Rough figures, taken from calculations and perturbed at random

Formula  Space group  System  Method  Remark  Result
m-HfO2  -  substitutional In on the Hf site and the Ti_Hf substitutional defect side by side  approximate HSE06  -  (-1/-2) level measured from the valence band maximum 3.5 eV
rutile GeO2  -  Ga atom occupying a Ge site  approximate HSE06  -  0/-1 thermodynamic level (from VBM) -0.19 eV
m-ZrO2  -  1NN complex of a single C atom replacing O with one Ga atom in place of a host Zr atom  approximate HSE06  -  transition level above valence band (+2/+1) 2.59 eV
4H-SiC  P63mc  Al_Si-Be_Si complex  approximate HSE06  -  thermodynamic charge transition level (-1/-2) from the valence band 1.32 eV
wurtzite GaN  P63mc  As replacing a N atom next to a vacant N site  approximate HSE06  -  thermodynamic charge transition level (0/-1) from the valence band 3.16 eV
α-Al2O3  R-3c  C on O's site next to Mg on Al's site  approximate HSE06  the host may rearrange around C_O–Mg_Al(+3)  transition level for +3/+2 relative to the VBM 2.42 eV
low quartz (SiO2)  -  complex of C in place of one O atom and substitutional Mg on the Si sublattice  approximate HSE06  C_O–Mg_Si(+2) has rearranged away from the named sites; C_O–Mg_Si(+2) may not be converged; C_O–Mg_Si(+1) may not be converged  transition level above valence band (+2/+1) 3.16 eV